At the ML-r²SCAN+rVV10 level, amorphous Si73C27 at 2.633 g/cm³ (remark: a learned potential made the glass) shows an elastic modulus (E) of 176 GPa.